| compound | symmetry | method | result |
|---|---|---|---|
| Mg0.0625Zn0.9375O/Mg0.25Cd0.125Zn0.625O on Al0.375Ga0.625N(0001) | - | ML-HSE06 with spin–orbit coupling | estimated bandgap of Mg₀.₂₅Cd₀.₁₂₅Zn₀.₆₂₅O 2.60 eV |
| Hf2WO7 | Immm | ML-r2SCAN meta-GGA | volume per atom 13.4 Å³/atom |